crystal & space group & case & functional & remark & result \\
\hline
Pd₂AgPa₂Ra₆S₇ & P1 & - & ML-r²SCAN+rVV10 & - & incompressibility 48.9 GPa \\
(101̄0)-oriented CuY₃SiS₇ surface & P6₃ & - & ML-r²SCAN+rVV10 & - & surface energy per unit area 0.83 J m-2 \\
Y16Hg7PtTe16 & P1 & - & ML-DFT-HSE06 & - & predicted VBM–CBM gap 0.12 eV \\
amorphous Si67Sc33 oxide & - & - & an ML model of a learned potential & - & density (d) 2.61 g/cc \\
BaPd4Ca2 & P42/mnm & (100) surface & ML-DFT-r2SCAN & - & surface energy per unit area 0.84 J m-2 \\
KAl4Ga6 & C2/m & (101) surface & ML-DFT-r2SCAN & - & surface energy per unit area 0.60 J m-2 \\
ThBa₄O₆ & R3̄c & - & ML-DFT-r2SCAN & - & predicted VBM–CBM gap 3.60 eV \\
Rh(001)/Co-terminated CoSi(111) (FeSi structure) interface & - & - & ML-r²SCAN+rVV10 & this method failed a lab check & interfacial cleavage energy 4.65 J m-2 \\
CaYGaGeO6 & P2/c & - & ML-DFT-HSE06 & - & predicted VBM–CBM gap 5.09 eV \\
Zr₆C₅O & C2/m & - & ML-DFT-r2SCAN & - & ħω_p 4.77 eV \\
H-terminated diamond(001)–PdH interface & - & - & ML-r²SCAN with HSE06 band edges & this method failed a lab check & Schottky barrier to the conduction band 4.88 eV \\
MoSc₂O₅ & P1̄ & - & ML-GW (G₀W₀@r²SCAN) & - & predicted VBM–CBM gap 1.23 eV \\
(303̄1)-oriented Ni₃HgSe₂ surface & P6₃/mmc & - & ML-DFT-r2SCAN & - & work function 4.72 eV \\
Bi(011̄2)–ZrNCl monolayer interface & - & - & ML-r²SCAN+rVV10 & - & unrelaxed W_sep 0.25 J m-2 \\
(0001)-oriented FeZn₂SbO₆ surface & R3 & - & ML-DFT-r2SCAN & - & surface energy per unit area 0.96 J m-2 \\
Fd-3m YIr2(111) on R-3m MgB9N(0001) & - & - & ML-r²SCAN+rVV10 with HSE06 band edges & this method failed a lab check & Schottky barrier to the conduction band 1.15 eV \\
GaMg₆Ca₇Si₂Ge₃ & I4/mcm & - & ML-DFT-r2SCAN & - & E_form -0.52 eV atom⁻¹ \\
P63/mmc Mg(0001) on F-43m InP(110) & - & - & ML-r²SCAN+rVV10 & this method failed a lab check & work of separation (WoS) 1.04 J m-2 \\
(071)-oriented GeOClF surface & Pna2₁ & - & ML-DFT-r2SCAN & - & surface energy per unit area 0.13 J m-2 \\
GaIn₃Li₂As₂Te₂S₂ & P4̄m2 & - & ML-r²SCAN+rVV10 & - & rigidity modulus 19.4 GPa \\
(101̄0)-oriented B₈Ir₃Pt₄Rh surface & P6̄2m & - & ML-DFT-r2SCAN & - & work function 5.20 eV \\
WNbLiO₆ & Cc & - & ML-DFT-r2SCAN & - & high-frequency relative permittivity 4.86 \\
BaZn2Tc3O9 & Imma & - & ML-DFT-HSE06 & - & predicted VBM–CBM gap 2.74 eV \\
PdNbMg₂Ra & I4mm & - & ML-DFT-r2SCAN & - & incompressibility 42.9 GPa \\